RbNbMoO6 (rubidium niobium molybdenum oxide) sample notes — ML-estimated static dielectric constant should be 24.2. CrIn2S6 (chromium indium sulfide) sample notes — ML-estimated static dielectric constant should be 14.8.